Predictions of a model fitted to DFT (not calculations).

[ML-r2SCAN] Y₄MnGa₁₂ (Im3̄m, cubic): plasma frequency ωp = 3.97 eV